Estimates for ideal, clean interfaces

ML-predicted r2SCAN+rVV10 gives R3m NiS(02-21) on P4/mmm CuAu(101) a work of separation of 1.59 J/m².
ML-predicted r2SCAN+rVV10 gives orthorhombic NiGe(101)/α-MoGe2(001) a work of separation of 3.12 J/m².
ML-predicted r2SCAN+rVV10 gives hexagonal Nb5N6(10-10)/fcc Pt(100) a work of separation of 4.53 J/m².
ML-predicted r2SCAN+rVV10 gives bcc Cs(110)/β-Ta2N(10-10) a work of separation of 0.88 J/m².